{"formula": "AgZrO(PO₄)", "sg": "#1", "case": "temperature: 300 K", "xc": "ML-r2SCAN", "frequency below which heat is carried (50%) [cm-1]": 82}
{"formula": "CaVO₃ (calcium vanadium oxide)", "sg": "#2", "case": "temperature: 300 K", "xc": "ML-r2SCAN+U", "frequency below which heat is carried (50%) [cm-1]": 80}
{"formula": "Zn₂Sn₃O₈ (zinc tin oxide)", "sg": "#212", "case": "temperature: 300 K", "xc": "ML-r2SCAN", "frequency below which heat is carried (50%) [cm-1]": 47}
{"formula": "Sr₂HgF₆ (strontium mercury fluoride)", "sg": "#64", "case": "temperature: 300 K", "xc": "ML-r2SCAN", "frequency below which heat is carried (50%) [cm-1]": 40}
{"formula": "SrIn2O4", "sg": "Cmcm", "case": "at 300 K", "xc": "ML-r2SCAN", "frequency below which heat is carried (50%) [cm-1]": 71}
{"formula": "Hg₂Ge₂SbP₃", "sg": "#1", "case": "temperature: 300 K", "xc": "ML-r2SCAN", "frequency below which heat is carried (50%) [cm-1]": 27}
{"formula": "Al₂HgTe₂Se₂", "sg": "#33", "case": "temperature: 300 K", "xc": "ML-r2SCAN", "frequency below which heat is carried (50%) [cm-1]": 21}
{"formula": "SrThI₆ (strontium thorium iodide)", "sg": "#51", "case": "temperature: 300 K", "xc": "ML-r2SCAN+rVV10", "frequency below which heat is carried (50%) [cm-1]": 25}
{"formula": "SrLaAgTe₂O", "sg": "#14", "case": "temperature: 300 K", "xc": "ML-r2SCAN+rVV10", "frequency below which heat is carried (50%) [cm-1]": 31}
{"formula": "Na₂Pt₃Sb₂O₁₂", "sg": "#2", "case": "temperature: 300 K", "xc": "ML-r2SCAN", "frequency below which heat is carried (50%) [cm-1]": 61}
{"formula": "Y₂NBr₂Cl", "sg": "#12", "case": "temperature: 300 K", "xc": "ML-r2SCAN+rVV10", "frequency below which heat is carried (50%) [cm-1]": 45}
{"formula": "BAlSb₂", "sg": "#125", "case": "temperature: 300 K", "xc": "ML-r2SCAN+rVV10", "frequency below which heat is carried (50%) [cm-1]": 57}
{"formula": "Ba₃PN", "sg": "#62", "case": "temperature: 300 K", "xc": "ML-r2SCAN", "frequency below which heat is carried (50%) [cm-1]": 39}
{"formula": "Sr₂ThSnO₆ (strontium thorium tin oxide)", "sg": "#2", "case": "temperature: 300 K", "xc": "ML-r2SCAN", "frequency below which heat is carried (50%) [cm-1]": 53}
{"formula": "MgZnGe₂P₄", "sg": "#82", "case": "temperature: 300 K", "xc": "ML-r2SCAN", "frequency below which heat is carried (50%) [cm-1]": 51}
{"formula": "KCr₅C₃S₁₀", "sg": "#12", "case": "temperature: 300 K", "xc": "ML-r2SCAN", "frequency below which heat is carried (50%) [cm-1]": 76}
{"formula": "CaBPO₅", "sg": "#152", "case": "temperature: 300 K", "xc": "ML-r2SCAN", "frequency below which heat is carried (50%) [cm-1]": 137}
{"formula": "Fe₂(SeO₃)₂(SeO₄)", "sg": "#14", "case": "temperature: 300 K", "xc": "ML-r2SCAN", "frequency below which heat is carried (50%) [cm-1]": 42}
{"formula": "MgHgSn₂P₄ (magnesium mercury tin phosphide)", "sg": "#82", "case": "temperature: 300 K", "xc": "ML-r2SCAN+rVV10", "frequency below which heat is carried (50%) [cm-1]": 30}
{"formula": "Nd₂O₂(SO₄)", "sg": "#15", "case": "temperature: 300 K", "xc": "ML-r2SCAN+U", "frequency below which heat is carried (50%) [cm-1]": 70}
{"formula": "NaCaAlTeO₆", "sg": "#4", "case": "temperature: 300 K", "xc": "ML-r2SCAN", "frequency below which heat is carried (50%) [cm-1]": 78}
{"formula": "ThHf6ZrO16", "sg": "P-42m", "case": "at 300 K", "xc": "ML-r2SCAN", "frequency below which heat is carried (50%) [cm-1]": 121}
{"formula": "InSi₄P", "sg": "#5", "case": "temperature: 300 K", "xc": "ML-r2SCAN+rVV10", "frequency below which heat is carried (50%) [cm-1]": 57}